compound & symmetry & functional & result \\
\hline
Mg$_{5}$Ni$_{6}$As$_{7}$ & P321 & ML-DFT-r2SCAN & magnetic moment 0.00 μB/atom \\
NbZrO$_{24}$ & R-3m & ML-DFT-r2SCAN & spectral width of the indefinite-permittivity range 0.21 eV \\
Ag$_{3}$GeF$_{7}$ & Cm & ML-DFT-r2SCAN & band center of the strongest IR absorption 567 cm^-1 \\
YNi$_{5}$Ge$_{3}$ & Pnma & ML-DFT-r2SCAN & ε$_{2}$ at 3 eV excluding the intraband (Drude) term 10 \\